Estimated by a model fitted to DFT

[ML-estimated HSE06] 2H-MoS2 [P63/mmc], Na on Mo's site next to Si on Mo's site: fixed-charge binding energy (q = -3) = 0.54 eV
[ML-predicted HSE06] zinc-blende GaAs, Ba on Ga's site next to interstitial Cu: charge-conserving binding energy for Ba_Ga(0) + Cu_i(+1) → Ba_Ga–Cu_i(+1) = 0.41 eV
[ML-estimated r2SCAN] In2O3 [Ia-3], Pd(i) in charge state +3, bixbyite: hopping barrier for long-range diffusion = 1.24 eV
[ML-HSE06] θ-Al2O3, Ga on Al's site next to In on Al's site: binding energy (positive if they attract) (Fermi level at the valence band's top) = 0.01 eV
[ML-predicted HSE06] wurtzite GaN, beryllium in place of one gallium atom next to molybdenum in place of one gallium atom: binding energy at E_F = the conduction band's bottom = 0.13 eV
[ML-HSE06] wurtzite AlN [P63mc], S substituting for N next to W at an Al site (remark: shallow levels aren't counted): position of the +1/0 level above the VBM = 4.05 eV
[estimated HSE06] zinc-blende SiGe, P substituting for Ge in the first coordination shell of O substituting for Si, an ordered alloy (remark: shallow levels aren't counted): ε(+1/0) above the valence band maximum = 0.65 eV
[ML-estimated HSE06] rock-salt MgO, nearest-neighbour pair of interstitial Fe and a single Mg vacancy (remark: shallow levels aren't counted): transition level for +1/0 relative to the VBM = 2.41 eV